ML estimates for known or invented materials:

Q: What does ML-PBEsol+U give for tetragonal ScGePO6 [P42nm, #102]?
A: The IR intensity summed over all modes is 9259 km/mol.

Task: estimate the ML-r2SCAN result for Zn2AuGaSe4 [I-42m] (at 300 K).
Answer: phonon frequency below which 90% of the heat is carried 117 1/cm

Task: estimate the ML-r²SCAN shifted to the HSE06 gap result for hexagonal Sn3Ta6Si4O26 [P-62m, #189].
Answer: index of refraction along c at a wavelength of 589 nm 2.10

Q: What does ML-r2SCAN give for rhombohedral Sc4Pt2AuIn [R-3m, #166]?
A: The formation energy per atom including spin-orbit coupling is -0.98 eV/atom.

Task: estimate the ML-r2SCAN result for hexagonal Zr4C2AsSe [P-6m2, #187].
Answer: elastic constant C11 281 GPa

Q: What does ML-r2SCAN give for tetragonal Tb2CuGa3Ge4 [P-4m2, #115]?
A: The CIE L* is 83.2.

Q: What does ML-r2SCAN give for tetragonal LaMg2Al2 [I4/mmm, #139]?
A: The R(650 nm) is 60.4 %.

Q: What does ML-r2SCAN give for tetragonal HfNbY6 [P4/mmm, #123]?
A: The R(633 nm) is 54.6 %.

Task: estimate the ML-r²SCAN+U+rVV10 result for tetragonal Hf2VO4 [P42/mbc, #135].
Answer: magnetisation μ0M 0.002 T

Q: What does ML-r2SCAN give for rhombohedral K7Nb(SO4)6 [R-3, #148]?
A: The estimated minimum direct band gap with spin-orbit coupling is 3.19 eV.

Q: What does ML-r2SCAN give for Li4PtGeSe6 [C2]?
A: The r2SCAN band gap without spin-orbit coupling is 1.29 eV.

Task: estimate the ML-r²SCAN+rVV10 result for monoclinic C8H12CuN2O8S2 [P21/c, #14].
Answer: crystal binding energy relative to isolated atoms 4.55 eV/atom

Task: estimate the ML-r2SCAN result for orthorhombic ordered Mg0.5Zn0.5O [Pnma, #62].
Answer: F_vib(100 K) 64.1 meV/atom

Task: estimate the ML-HSE06 result for rhombohedral SrSe (strontium monoselenide) [R3m, #160].
Answer: estimated Eg (direct) 3.49 eV

Q: What does ML-HSE06 give for NaAcTe2 [Pmmn]?
A: The estimated minimum direct band gap with spin-orbit coupling is 1.93 eV.

Task: estimate the ML-r2SCAN result for Al8Sn [I4/mmm].
Answer: elastic constant C33 118 GPa

Task: estimate the ML-r2SCAN result for EuPaO4 [I41/amd].
Answer: largest ωLO among the polar modes 653 1/cm

Q: What does ML-r²SCAN+U give for NiMnSnF6 [P-31c]?
A: The bulk modulus is 75 GPa.

Task: estimate the ML-r2SCAN result for monoclinic Rb2PaNpN4 [P2/m, #10].
Answer: volume per atom 18.6 Å^3/atom

Q: What does ML-r2SCAN give for orthorhombic Sr2Mg3Lu4 [Cmce, #64]?
A: The volume-normalised absorption cross-section of a small spherical particle in water over 700–1350 nm is 5.43 μm²/μm³.

Q: What does ML-r²SCAN with spin–orbit coupling give for Zn4V2O9 [P21]?
A: The bandgap (r2SCAN, SOC included) is 2.74 eV.

Task: estimate the ML-r²SCAN and HSE06 result for monoclinic CsGdW2O8 [C2/c, #15].
Answer: IR intensity summed over all modes 11301 km/mol

Task: estimate the ML-r2SCAN result for tetragonal La4IrHf3 [P4/mmm, #123].
Answer: R(450 nm) 55.8 %

Q: What does ML-r2SCAN give for cubic Cr3InC [Pm-3m, #221]?
A: The elastic constant C11 is 294 GPa.